Estimated by a model fitted to DFT

At the ML-predicted DFT-HSE06 level, the (Ba<sub>Si</sub> + P<sub>C</sub>) complex in beta-SiC (remark: shallow levels aren't counted) shows a transition level above valence band (+1/0) of 0.95 eV.
According to ML-DFT-HSE06, the (Na<sub>Ga</sub> + C<sub>i</sub>) complex in GaAs has a binding energy (positive if they attract) (between neutral defects) of 1.74 eV.